Every entry in this file is a machine-learned estimate of what the listed functional would return, not a calculated or measured result. Some random noise has been added.

For the film-substrate work of separation (including relaxation, with the impurity remaining on the surface where it is more stable) of the Cu (111)/MgF<sub>2</sub> (100) interface with H at an areal density of 10.7 nm^-2 (remark: this method failed a lab check: a work of adhesion's change between two substrates), ML-r2SCAN+rVV10 yields about 0.3 J m⁻².
In ML-r2SCAN+rVV10, the separation energy per unit area (after relaxation, impurity kept on the side that minimizes the energy) associated with Sn (100)/Li<sub>3</sub>PO<sub>4</sub> (110) with 8.7 Mg atoms per square nanometre between film and substrate (remark: this method failed a lab check: a work of adhesion's change between two substrates) is 0.9 J m⁻².
Question: For an interface holding F at a dose of 1.0e15 cm^-2 between Ag (111) and B-terminated TaB<sub>2</sub> (0001) (remark: not checked against measurements), what is the impurity-modified work of separation in ML-DFT-r2SCAN? Answer: about 0.2 J m⁻².
According to ML-r2SCAN+rVV10, the work of separation for the Pd (111)-on-WC-terminated W<sub>2</sub>C (110) interface carrying C at 2/3 monolayer coverage (remark: this method has passed no lab check, and failed one on pairs that react) equals 2.68 J m⁻².
The ML-r2SCAN+rVV10 functional places the relaxed interfacial work of separation for the interface between Mo (110) and tetragonal zirconia-structured HfO<sub>2</sub> (001) containing H impurities at 1.1e15 cm⁻² (remark: this method failed a lab check: a work of adhesion's change between two substrates) at 0.9 J m⁻².
Note that the ML-r2SCAN+rVV10 work of separation for the Ir (111)/ReB<sub>2</sub> (10-10) stack with Cl at a dose of 5.8e14 cm^-2 between the layers (remark: this method has passed no lab check, and failed one on pairs that react) is about 0.3 J m⁻².
For the relaxed interfacial work of separation for Pb (001) on RhSi (110) with 9.7e14 atoms/cm² of C between them (remark: not checked against measurements), the ML-DFT-r2SCAN value is 0.59 J m⁻².
Here the relaxed separation energy per unit area for the interface between Zr (0001) and La<sub>2</sub>O<sub>3</sub> (0001) containing B at 1.08 monolayer coverage (remark: not checked against measurements) is given by ML-DFT-r2SCAN as 1.4 J m⁻².
[ML-r2SCAN+rVV10] The separation energy per unit area (after relaxation, impurity kept on the side that minimizes the energy) for Ru (0001) in contact with BaO-terminated BaZrO<sub>3</sub> (001) across an interface containing Cr at a dose of 8.5e14 cm^-2 (remark: this method failed a lab check: a work of adhesion's change between two substrates) is about 1.8 J m⁻².
ML-DFT-r2SCAN puts the relaxed film-substrate work of separation for the Pt (111)/ZnO (10-10) interface after the addition of B at a dose of 2.0e14 cm^-2 (remark: not checked against measurements) at about 1.9 J m⁻².
The ML-r2SCAN+rVV10 prediction for the interfacial work of separation (both surfaces relaxed, impurity retained by the one that binds it more strongly) of Cr (110) on NiGe (210) with Cl at a dose of 1.2e15 cm^-2 between them (remark: this method has passed no lab check, and failed one on pairs that react) is 0.3 J m⁻².
Applied to the Au (111)/Ta<sub>3</sub>N<sub>5</sub> (011) boundary decorated with H at 0.60 monolayer coverage (remark: this method failed its lab check), ML-r2SCAN+rVV10 gives the interfacial work of separation (both surfaces relaxed, impurity retained by the one that binds it more strongly) as about 0.4 J m⁻².
Method: ML-r2SCAN+rVV10; property: work of separation; structure: the Pd (001)/bixbyite-structured In<sub>2</sub>O<sub>3</sub> (110) interface after the addition of F at 12.4 atoms per nm² (remark: this method failed a lab check: a work of adhesion's change between two substrates); value: 1.2 J m⁻².
